Estimated by a model fitted to DFT

## BaAg₅(101̄0) [P6/mmm]/Ag(110) [Fm3̄m] interface
ML-predicted r2SCAN+rVV10 results
interface separation energy: 2 J/m²

## NbTe₄(110) [P4/mcc]/Al(100) [Fm3̄m] interface
ML-predicted r2SCAN+rVV10 results
interface separation energy: 0.7 J/m²

## CuInO₂(011̄2) [R3̄m]/NaLuS₂(0001) [R3̄m] interface
ML-predicted r2SCAN+rVV10 results
interface separation energy: 0.5 J/m²

## Fm-3m Rh(111) on P63/mmc Co(10-10)
ML-predicted r2SCAN+rVV10 results
interface separation energy: 4.3 J/m²

## NbAs₂(101̄) [C2/m]/Ca₂V₂O₇(001) [P1̄] interface
ML-predicted r2SCAN+rVV10 results
remark: this method failed a lab check: work of separation
interface separation energy: 0.5 J/m²

## TaB(111) [Cmcm]/AcH₂(111) [Fm3̄m] interface
ML-predicted r2SCAN+rVV10 results
interface separation energy: 2.3 J/m²

## PtGe₂(010) [Pnnm]/LaNi₂(100) [Fd3̄m] interface
ML-predicted r2SCAN+rVV10 results
interface separation energy: 2.7 J/m²

## Pm-3m TmIn3(110) on Cmcm Hf3AlN(010)
ML-predicted r2SCAN+rVV10 results
interface separation energy: 3.3 J/m²